Machine-learning estimates, not calculations

At the ML-estimated r²SCAN+rVV10 level, Fm-3m Pd(110) on I4/mcm Fe2B(101) shows an interface separation energy of 3.71 J/m².
According to ML-estimated r²SCAN+rVV10, Pm-3m HoTl(111) on P-3m1 CaCd2As2(0001) (remark: this method failed a lab check: work of separation) has an interface separation energy of 1.58 J/m².
According to ML-estimated r²SCAN+rVV10, the rutile-type IrO$_{2}$(100)/orthorhombic CaTi$_{2}$O$_{4}$(021) interface has an interface separation energy of 4.99 J/m².
According to ML-estimated r²SCAN+rVV10, the B3 AlSb(100)/marcasite-type OsSb$_{2}$(010) interface has an interface separation energy of 1.5 J/m².
According to ML-estimated r²SCAN+rVV10, the tetragonal Zr$_{5}$Te$_{4}$(110)/B1 LiF(100) interface (remark: this method failed a lab check: work of separation) has an interface separation energy of 0.35 J/m².
According to ML-estimated r²SCAN+rVV10, the hexagonal MgB$_{2}$(10-11)/hexagonal YCu$_{5}$(11-21) interface has an interface separation energy of 2.77 J/m².
At the ML-estimated r²SCAN+rVV10 level, the Be(0001)/wolframite-structured MgWO$_{4}$(010) interface (remark: this method failed a lab check: a work of adhesion's change between two substrates) shows a work of interfacial separation per unit area of 0.52 J/m².
At the ML-estimated r²SCAN+rVV10 level, the rhombohedral MgTiO$_{3}$(0001)/monoclinic ZnV$_{2}$O$_{6}$(201) interface shows an interface separation energy of 1.11 J/m².
According to ML-estimated r²SCAN+rVV10, P6/mmm ThIr5(0001) on I4/mcm RbN3(001) (remark: this method failed a lab check: work of separation) has an interface separation energy of 0.97 J/m².
According to ML-estimated r²SCAN+rVV10, the cubic ThN(100)/cubic Cu$_{3}$TaS$_{4}$(100) interface (remark: this method failed a lab check: work of separation) has an interface separation energy of 1.62 J/m².
At the ML-estimated r²SCAN+rVV10 level, the α-Ti$_{3}$SiC$_{2}$(0001)/hexagonal NbSe$_{2}$(0001) interface shows an interface separation energy of 3.34 J/m².
According to ML-estimated r²SCAN+rVV10, Fm-3m Pt(100) on P63/mmc CaIn2P2(0001) (remark: this method failed a lab check: work of separation) has an interface separation energy of 3.27 J/m².
According to ML-estimated r²SCAN+rVV10, P4/mmm NbIr(100) on I4/mmm TaNi2(001) has an interface separation energy of 4.81 J/m².
At the ML-estimated r²SCAN+rVV10 level, C2/m NbTe2(20-1) on P63/mmc Co(0001) shows an interface separation energy of 1.37 J/m².
At the ML-estimated r²SCAN+rVV10 level, P63/mcm Zr5Ge3(0001) on P-3m1 NiTe2(0001) shows an interface separation energy of 2.5 J/m².
At the ML-estimated r²SCAN+rVV10 level, the cubic PrH$_{2}$(111)/ζ-Fe2N-type W$_{2}$C(101) interface shows an interface separation energy of 2.93 J/m².
At the ML-estimated r²SCAN+rVV10 level, the hexagonal Re(0001)/cubic MgAu(111) interface shows an interface separation energy of 2.61 J/m².
According to ML-estimated r²SCAN+rVV10, the face-centered cubic Rh(100)/tetragonal Pt$_{2}$Si(101) interface has an interface separation energy of 3.62 J/m².
According to ML-estimated r²SCAN+rVV10, the Ce(111)/Al-terminated 312 MAX-structured Ti$_{3}$AlC$_{2}$(0001) interface (remark: this method has passed no lab check, and failed one on pairs that react) has a work of interfacial separation per unit area of 2.69 J/m².
At the ML-estimated r²SCAN+rVV10 level, P63/mmc Hf3Al3C5(0001) on R-3c CaCO3(10-11) (remark: this method failed a lab check: work of separation) shows an interface separation energy of 1.11 J/m².
According to ML-estimated r²SCAN+rVV10, the Fe2P-type Pd$_{2}$Si(10-10)/face-centered cubic Rh(110) interface has an interface separation energy of 4.12 J/m².
At the ML-estimated r²SCAN+rVV10 level, the cubic RuAl(110)/cubic antiperovskite K$_{3}$OI(110) interface (remark: this method failed a lab check: work of separation) shows an interface separation energy of 0.46 J/m².
At the ML-estimated r²SCAN+rVV10 level, I4/mmm HfH2(101) on P63/mmc YCuO2(10-10) (remark: this method failed a lab check: work of separation) shows an interface separation energy of 1.3 J/m².
According to ML-estimated r²SCAN+rVV10, the cubic YPd$_{3}$(100)/tetragonal Ba$_{3}$TiS$_{5}$(001) interface (remark: this method failed a lab check: work of separation) has an interface separation energy of 1.37 J/m².
At the ML-estimated r²SCAN+rVV10 level, the cubic HgF$_{2}$(111)/orthorhombic BaI$_{2}$(001) interface shows an interface separation energy of 0.84 J/m².
At the ML-estimated r²SCAN+rVV10 level, the cubic CaTe(100)/rhombohedral NaRhO$_{2}$(10-14) interface shows an interface separation energy of 0.78 J/m².
At the ML-estimated r²SCAN+rVV10 level, the face-centered cubic Rh(110)/scheelite-type SrZnF$_{4}$(101) interface (remark: this method failed a lab check: work of separation) shows an interface separation energy of 1.2 J/m².
According to ML-estimated r²SCAN+rVV10, the cubic Cu$_{3}$Au(100)/tetragonal Ba$_{2}$Nb$_{5}$O$_{9}$(001) interface has an interface separation energy of 1.35 J/m².
At the ML-estimated r²SCAN+rVV10 level, the hexagonal ZrNi$_{3}$(10-10)/monoclinic Ga$_{2}$S$_{3}$(010) interface (remark: this method failed a lab check: work of separation) shows an interface separation energy of 2.05 J/m².
According to ML-estimated r²SCAN+rVV10, the ε-Ni$_{3}$N(10-11)/hexagonal YCu$_{5}$(11-21) interface has an interface separation energy of 3.65 J/m².
According to ML-estimated r²SCAN+rVV10, the D03-ordered Fe$_{3}$Al(111)/monoclinic TaSe$_{3}$(001) interface has an interface separation energy of 2.13 J/m².
According to ML-estimated r²SCAN+rVV10, P-421c Pd4Se(100) on I4/m Ti5Te4(100) has an interface separation energy of 2.15 J/m².